Compound  Space group  Functional  Wavelength (dip in reflectance) [nm]
Zr₂MnIr₃  No. 166  ML-DFT (r2SCAN)  594
K₃LiHg₂F₉  No. 164  ML-DFT (r2SCAN)  601
Hf₄CoHN₂  No. 166  ML-DFT (r2SCAN)  542
TiMo2Si2B  P4/mmm  ML-DFT (r2SCAN)  462
Sr₄Mg₃Sc₁₈In₃Pt₁₅  No. 71  ML-DFT (r2SCAN)  414
Zr₃Zn₉Ag₂Hg₄Pt₃₆  No. 44  ML-DFT (r2SCAN)  563
SrPd₄Al₈  No. 139  ML-DFT (r2SCAN)  531
Ti₃Te₂S  No. 194  ML-DFT (r2SCAN)  448
SrRhPtGe₂  No. 119  ML-DFT (r2SCAN)  491
Sr6Sb2AsSe  Fm-3m  ML-r2SCAN+rVV10  591
Re3OsPd2Rh6  P4/mmm  ML-DFT (r2SCAN)  467
La2CuAgIn  P4/mmm  ML-DFT (r2SCAN)  538
Ta₁₁Ti₂W₃  No. 15  ML-DFT (r2SCAN)  508
Fe₂InSi  No. 221  ML-DFT (r2SCAN)  433
Ba₃C  No. 193  ML-r2SCAN+rVV10  563
La₂Pd₃HfP₄  No. 115  ML-DFT (r2SCAN)  604
TlBi  No. 123  ML-r2SCAN+rVV10  553
LaMg10Zn12InNiRh  P-3m1  ML-DFT (r2SCAN)  532
Nd₅Si₃C  No. 193  ML-DFT (r2SCAN)  622
Y₃Pt₂Al₉  No. 71  ML-DFT (r2SCAN)  491
CrMnIn₂  No. 99  ML-DFT (r2SCAN)  490
Sc₁₃Al₂Fe₆Rh₁₅  No. 83  ML-DFT (r2SCAN)  457
Pt₄AlGe₃  No. 8  ML-DFT (r2SCAN)  563
ZrNbS₃  No. 8  ML-r2SCAN+rVV10  548